Formula & Symmetry & System & Method & Remark & Result \\
\hline
In₀.₇₅Ga₀.₂₅As₀.₉₃₇₅Sb₀.₀₆₂₅/AlAs₁₋ₓSbₓ (x = 0.625) heterojunction (substrate: InP(001)) & - & - & ML-HSE06 with spin–orbit coupling & this method failed a lab check & conduction band step from In₀.₇₅Ga₀.₂₅As₀.₉₃₇₅Sb₀.₀₆₂₅ to AlAs₀.₃₇₅Sb₀.₆₂₅ 1.03 eV \\
Sc8Be3CdSe16 & Fd-3m & - & ML-r²SCAN & - & static dielectric constant κ 16.1 \\
InAs/In₀.₁₈₇₅Al₀.₇₅Ga₀.₀₆₂₅As₀.₁₂₅Sb₀.₈₇₅ heterojunction (substrate: ZnTe(001)) & - & - & ML-HSE06 with spin–orbit coupling & this method failed a lab check & valence band step from In₀.₁₈₇₅Al₀.₇₅Ga₀.₀₆₂₅As₀.₁₂₅Sb₀.₈₇₅ to InAs -0.33 eV \\
GeIn₂MgSe₆ & P2₁ & - & ML-r2SCAN+rVV10 & - & hole effective mass 1.32 m₀ \\
melt-quenched amorphous Nb-Ta-B (26 at.% Ta and 12 at.% B, balance Nb) & - & - & ML-r²SCAN & a learned potential made the glass & density ρ 10.19 g/cc \\
glassy Ti-N-Zn (17 at.% N and 12 at.% Zn, balance Ti) & - & - & ML-r²SCAN & a learned potential made the glass & density ρ 4.98 g/cc \\
NaO₃PdRb₂S & Pnnm & - & ML-r2SCAN+rVV10 & - & estimated band gap 1.03 eV \\
glassy silicon aluminum lanthanum oxide (Si₀.₅Al₀.₄₁La₀.₀₉O₁.₇₅) & - & - & an ML model of a learned potential & - & density ρ 2.84 g/cc \\
Ag₂In₂STe₃ & C2 & N_S center, in the growth that favours it most & ML-r2SCAN+rVV10 with HSE06 band edges & further charges may be stable & midgap formation energy 2.94 eV \\
O₂Pr₂S & I4/mmm & - & ML-r²SCAN & - & static dielectric constant κ 20.6 \\
KY2AuO5 & P4/mbm & - & ML-HSE06 & - & estimated band gap 3.67 eV \\
MoSn₃(001) & P4₂/mnm & - & ML-RPBE & - & RPBE ΔE_ads(*N) 0.29 eV \\
Si0.375Ge0.625/Si0.71875Ge0.28125 on Si0.375Ge0.625(001) & - & - & ML-HSE06 with spin–orbit coupling & this method failed a lab check & conduction band step from Si₀.₃₇₅Ge₀.₆₂₅ to Si₀.₇₁₈₇₅Ge₀.₂₈₁₂₅ -0.34 eV \\
Ga₂GePtS₄ & P1 & - & ML-r2SCAN+rVV10 & - & shear modulus 40.6 GPa \\
ML BiOBr/Au(110) interface & - & - & ML-r2SCAN+rVV10 with HSE06 band edges & this method failed a lab check & electron injection barrier -0.28 eV \\
Ta3SInBr6 & P3m1 & - & ML-r2SCAN+rVV10 & - & CBM effective mass 1.85 m₀ \\
Ba₃Ge₂N₂ & P2₁/m & - & ML-r²SCAN & - & estimated band gap 0.00 eV \\
BePd on GaAs(001) & - & - & ML-r2SCAN with HSE06 band edges & this method failed a lab check & electron injection barrier 0.69 eV \\
Mg35NbAl18P18 & P3m1 & - & ML-r²SCAN & - & compression modulus 64 GPa \\
Cu₂I₆Zr(010) & P2₁/c & - & ML-r2SCAN+rVV10 & - & ionization potential 5.69 eV \\
CaRhZn2 & Pnma & (101) surface & ML-RPBE & - & RPBE ΔE_ads(*C) 2.81 eV \\
Ag(001)/MnP-structured NiSi(210) interface & - & - & ML-r2SCAN+rVV10 & this method failed a lab check & W_sep 2.24 J/m^2 \\
IrSn₂Zr(112) & Cmcm & - & ML-r²SCAN & - & vacuum work function 4.29 eV \\
NaSbO3/Sr0.5Ca0.5Hf0.25Sn0.75O3 on Y0.5Bi0.5Ga0.75Lu0.25O3(001) & - & - & an ML model of a dielectric-dependent hybrid with spin–orbit coupling & this method failed a lab check & conduction band step from NaSbO₃ to Sr₀.₅Ca₀.₅Hf₀.₂₅Sn₀.₇₅O₃ 2.50 eV \\
Cs6SbTe5O11F7 & P-1 & - & ML-HSE06 & - & estimated band gap 4.90 eV \\
Ba₂N₃ & C2/m & - & ML-r2SCAN+rVV10 & - & estimated band gap 0.00 eV \\
MoO₈SrV₂ & C2/m & - & ML-HSE06 & - & estimated band gap 1.45 eV \\
Cl₄F₂IrK₂ & C2/m & - & ML-r2SCAN+rVV10 & - & hole effective mass 3.7 m₀ \\
Ba₅Co₃Ge₆Si & P1̄ & - & ML-r²SCAN & - & intrinsic resistivity at 300 K 154 uOhm cm \\
CuVSnSe4 & I-4 & at 300 K & ML-r2SCAN+rVV10 & - & lattice contribution to thermal conductivity in the isotopically pure limit 3.3 W/mK \\
MnSiTi₂(111) & Ama2 & - & ML-GGA-PBEsol & - & surface energy σ 2.39 J/m^2 \\
Ca₃CoO₄ & Cmmm & V_O⁰ center, O-rich & ML-r2SCAN+rVV10 & - & formation energy 6.13 eV \\